Properties predicted by machine learning (not calculations)

a BaTiO3/Bi0.5La0.5InO3 heterostructure grown on BaHf0.5Sn0.5O3(001) was studied in an ML model of a dielectric-dependent hybrid+SOC (remark: this method failed a lab check), where its valence band discontinuity ΔE_v (positive if higher in BaTiO3) equals -0.26 eV.
Within an ML model of a dielectric-dependent hybrid+SOC, a β-Al1.25In0.25Ga0.5O3/β-Ga0.5Al1.5O3 heterostructure grown on β-Al0.75Ga1.25O3(001) (remark: this method failed a lab check) is found to have a valence band discontinuity ΔE_v (positive if higher in β-Al1.25In0.25Ga0.5O3) of 0.14 eV.
Within an ML model of a dielectric-dependent hybrid+SOC, β-Al0.25Ga1.75O3/β-Ga2O3 on β-Al1.25In0.25Ga0.5O3(010) (remark: this method failed a lab check) is found to have a valence band discontinuity ΔE_v (positive if higher in β-Al0.25Ga1.75O3) of 0.03 eV.
a SrTi0.5Hf0.5O3/LaScO3 heterostructure grown on KTaO3(001) was studied in an ML model of a dielectric-dependent hybrid+SOC (remark: this method failed a lab check), where its valence band discontinuity ΔE_v (positive if higher in SrHf0.5Ti0.5O3) equals -0.20 eV.